Estimates, from a fitted model

For each compound: ML-estimated formation energy [eV/atom]; ML-estimated melting point [kelvin]
AlHfPt2: -1.14 2096
MnPd2V: -0.27 1656
KBa3In7Se2O20: -1.97 1586
Na2GeCl6: -1.53 591
H4Zr5O12: -3.01 1653
FeCu3: 0.08 1231
Gd7In2Ni8: -0.43 1287
SiCl3: -1.32 225
HfFe6Sn6: -0.12 1384
rhombohedral IrBrO (#166): -0.54 1137
Ba3Fe2O6: -2.48 1769
HgH9BrO4Cl: -0.90 448
Fe2Se: -0.20 1171
BaCoBr4: -1.59 853
MnSm: -0.04 1226